| Crystal | Functional | Predicted first layer's gap [eV] |
|---|---|---|
| In$_{0.125}$Al$_{0.875}$As$_{0.875}$P$_{0.125}$/MgSe$_{1-x}$Te$_{x}$ (x = 0.1875) interface grown on InP(001) | ML-HSE06+SOC | 1.71 |
| In$_{0.75}$Al$_{0.1875}$Ga$_{0.0625}$As/In$_{x}$Al$_{1-x}$As (x = 0.8125) interface grown on InP(001) | ML-HSE06+SOC | 0.77 |